ML-HSE06 + SOC gives GaAs/Al0.5625Ga0.4375As0.4375Sb0.5625 on InP(001) (remark: this method failed a lab check) an electron barrier from GaAs into Al₀.₅₆₂₅Ga₀.₄₃₇₅As₀.₄₃₇₅Sb₀.₅₆₂₅ of 0.80 eV.
ML-HSE06 + SOC predicts that the In₀.₈₇₅Al₀.₁₂₅P/In₀.₈₁₂₅Ga₀.₁₈₇₅As interface (substrate: GaAs(001)) (remark: this method failed a lab check) has an electron barrier from In₀.₈₇₅Al₀.₁₂₅P into In₀.₈₁₂₅Ga₀.₁₈₇₅As of -0.59 eV.
ML-HSE06 + SOC predicts that GaSb/Zn0.0625Mg0.9375Se0.5Te0.5 on ZnTe(001) (remark: this method failed a lab check) has an electron barrier from GaSb into Zn₀.₀₆₂₅Mg₀.₉₃₇₅Se₀.₅Te₀.₅ of 0.45 eV.
ML-HSE06 + SOC predicts that the In₀.₁₂₅Ga₀.₈₇₅As/In₀.₂₅Ga₀.₇₅As₀.₆₂₅P₀.₃₇₅ interface (substrate: Si₀.₃₁₂₅Ge₀.₆₈₇₅(001)) (remark: this method failed a lab check) has an electron barrier from In₀.₁₂₅Ga₀.₈₇₅As into In₀.₂₅Ga₀.₇₅As₀.₆₂₅P₀.₃₇₅ of 0.12 eV.
ML-HSE06 + SOC gives Al0.125Ga0.875As/Hg0.1875Zn0.8125S0.5Se0.5 on GaAs(001) (remark: this method failed a lab check) an electron barrier from Al₀.₁₂₅Ga₀.₈₇₅As into Hg₀.₁₈₇₅Zn₀.₈₁₂₅S₀.₅Se₀.₅ of -0.33 eV.
ML-HSE06 + SOC predicts that Hg0.25Mg0.75S/In0.125Al0.6875Ga0.1875P on InP(001) (remark: this method failed a lab check) has an electron barrier from Hg₀.₂₅Mg₀.₇₅S into In₀.₁₂₅Al₀.₆₈₇₅Ga₀.₁₈₇₅P of 0.09 eV.
ML-HSE06 + SOC predicts that the In₀.₃₁₂₅Al₀.₆₈₇₅P/Si interface (substrate: AlAs₀.₄₃₇₅P₀.₅₆₂₅(110)) (remark: this method failed a lab check) has an electron barrier from In₀.₃₁₂₅Al₀.₆₈₇₅P into Si of -0.20 eV.
ML-HSE06 + SOC gives GaAs0.875P0.125/Al0.875Ga0.125As on GaP0.6875Sb0.3125(001) (remark: this method failed a lab check) an electron barrier from GaAs₀.₈₇₅P₀.₁₂₅ into Al₀.₈₇₅Ga₀.₁₂₅As of 0.06 eV.
ML-HSE06 + SOC gives Hg0.125Zn0.875Se/MgS0.8125Se0.1875 on GaSb(001) (remark: this method failed a lab check) an electron barrier from Hg₀.₁₂₅Zn₀.₈₇₅Se into MgS₀.₈₁₂₅Se₀.₁₈₇₅ of 1.09 eV.
ML-HSE06 + SOC predicts that In0.4375Ga0.5625P/AlP on GaAs(001) (remark: this method failed a lab check) has an electron barrier from In₀.₄₃₇₅Ga₀.₅₆₂₅P into AlP of -0.50 eV.
ML-HSE06 + SOC predicts that the InAs/In₀.₈₁₂₅Ga₀.₁₈₇₅As interface (substrate: InAs₀.₉₃₇₅Sb₀.₀₆₂₅(001)) (remark: this method failed a lab check) has an electron barrier from InAs into In₀.₈₁₂₅Ga₀.₁₈₇₅As of 0.00 eV.
ML-HSE06 + SOC gives the GaAs₀.₃₁₂₅Sb₀.₆₈₇₅/Al₀.₅Ga₀.₅As₀.₅₆₂₅Sb₀.₄₃₇₅ interface (substrate: AlAs₀.₂₅Sb₀.₇₅(001)) (remark: this method failed a lab check) an electron barrier from GaAs₀.₃₁₂₅Sb₀.₆₈₇₅ into Al₀.₅Ga₀.₅As₀.₅₆₂₅Sb₀.₄₃₇₅ of 0.34 eV.
ML-HSE06 + SOC predicts that Si0.875Sn0.125/Si0.03125Ge0.96875 on Ge(110) (remark: this method failed a lab check) has an electron barrier from Si₀.₈₇₅Sn₀.₁₂₅ into Si₀.₀₃₁₂₅Ge₀.₉₆₈₇₅ of 0.29 eV.
ML-HSE06 + SOC predicts that the In₀.₈₁₂₅Ga₀.₁₈₇₅As/In₀.₄₃₇₅Ga₀.₅₆₂₅P interface (substrate: In₀.₃₇₅Al₀.₆₂₅As(001)) (remark: this method failed a lab check) has an electron barrier from In₀.₈₁₂₅Ga₀.₁₈₇₅As into In₀.₄₃₇₅Ga₀.₅₆₂₅P of 0.69 eV.
ML-HSE06 + SOC predicts that the GaP/In₀.₁₈₇₅Al₀.₅₆₂₅Ga₀.₂₅As interface (substrate: Zn₀.₈₁₂₅Cd₀.₁₈₇₅S(110)) (remark: this method failed a lab check) has an electron barrier from GaP into In₀.₁₈₇₅Al₀.₅₆₂₅Ga₀.₂₅As of -0.33 eV.
ML-HSE06 + SOC predicts that the CdSe/Hg₀.₃₇₅Cd₀.₃₇₅Mg₀.₂₅S₀.₆₂₅Se₀.₃₇₅ interface (substrate: Al₀.₂₅Ga₀.₇₅Sb(001)) (remark: this method failed a lab check) has an electron barrier from CdSe into Hg₀.₃₇₅Cd₀.₃₇₅Mg₀.₂₅S₀.₆₂₅Se₀.₃₇₅ of -0.13 eV.
ML-HSE06 + SOC gives the In₀.₂₅Ga₀.₇₅As₀.₃₁₂₅P₀.₆₈₇₅/In₀.₄₃₇₅Al₀.₀₆₂₅Ga₀.₅P interface (substrate: Ge(110)) (remark: this method failed a lab check) an electron barrier from In₀.₂₅Ga₀.₇₅As₀.₃₁₂₅P₀.₆₈₇₅ into In₀.₄₃₇₅Al₀.₀₆₂₅Ga₀.₅P of 0.12 eV.
ML-HSE06 + SOC gives the In₀.₁₈₇₅Al₀.₈₁₂₅Sb/In₀.₃₇₅Al₀.₃₁₂₅Ga₀.₃₁₂₅As interface (substrate: GaSb(110)) (remark: this method failed a lab check) an electron barrier from In₀.₁₈₇₅Al₀.₈₁₂₅Sb into In₀.₃₇₅Al₀.₃₁₂₅Ga₀.₃₁₂₅As of -1.11 eV.
ML-HSE06 + SOC predicts that the In₀.₁₈₇₅Al₀.₅Ga₀.₃₁₂₅N/Al₀.₃₇₅Ga₀.₆₂₅N interface (substrate: GaN(0001)) (remark: this method failed a lab check) has an electron barrier from In₀.₁₈₇₅Al₀.₅Ga₀.₃₁₂₅N into Al₀.₃₇₅Ga₀.₆₂₅N of 0.42 eV.
ML-HSE06 + SOC predicts that the In₀.₅₆₂₅Al₀.₁₂₅Ga₀.₃₁₂₅P/In₀.₈₁₂₅Al₀.₁₈₇₅As₀.₂₅P₀.₇₅ interface (substrate: InP(001)) (remark: this method failed a lab check) has an electron barrier from In₀.₅₆₂₅Al₀.₁₂₅Ga₀.₃₁₂₅P into In₀.₈₁₂₅Al₀.₁₈₇₅As₀.₂₅P₀.₇₅ of -0.12 eV.
ML-HSE06 + SOC predicts that the Si/Si₀.₇₈₁₂₅Ge₀.₂₁₈₇₅ interface (substrate: GaAs(110)) (remark: this method failed a lab check) has an electron barrier from Si into Si₀.₇₈₁₂₅Ge₀.₂₁₈₇₅ of 0.13 eV.
ML-HSE06 + SOC predicts that the Al₀.₅Ga₀.₅As/Si₀.₃₁₂₅Ge₀.₆₈₇₅ interface (substrate: In₀.₂₅Al₀.₇₅P(001)) (remark: this method failed a lab check) has an electron barrier from Al₀.₅Ga₀.₅As into Si₀.₃₁₂₅Ge₀.₆₈₇₅ of -0.19 eV.
ML-HSE06 + SOC predicts that the In₀.₁₈₇₅Ga₀.₈₁₂₅As/InAs interface (substrate: In₀.₀₆₂₅Ga₀.₉₃₇₅As(001)) (remark: this method failed a lab check) has an electron barrier from In₀.₁₈₇₅Ga₀.₈₁₂₅As into InAs of -0.38 eV.
ML-HSE06 + SOC predicts that the Cd₀.₃₁₂₅Mg₀.₆₈₇₅Te/CdS₀.₀₆₂₅Te₀.₉₃₇₅ interface (substrate: CdTe(001)) (remark: this method failed a lab check) has an electron barrier from Cd₀.₃₁₂₅Mg₀.₆₈₇₅Te into CdS₀.₀₆₂₅Te₀.₉₃₇₅ of -0.74 eV.